Machine-learning estimates, not calculations

According to ML-HSE06, K on Hf's site next to Zr on Hf's site in HfZrO4 (space group Pc) (an ordered alloy) has a binding energy evaluated at mid-gap of 0.11 eV.
According to ML-HSE06, Ca at a site normally held by Zr with an interstitial Fe atom as its nearest neighbour in monoclinic ZrO2 (remark: shallow levels aren't counted) has a ε(0/-1) − E_V of 2.76 eV.